Estimated by a model fitted to DFT

When C2/m Nb6C5(11-1) on F-43m ZnS(110) is calculated with surrogate r2SCAN+rVV10 (remark: this method failed a lab check: work of separation), the work of separation per unit area is 2.02 J/m².
When RuB$_{2}$(100) grown on TaN(10$\bar{1}$0) (P$\bar{6}$2m) is calculated with surrogate r2SCAN+rVV10, the work of separation per unit area is 3.78 J/m².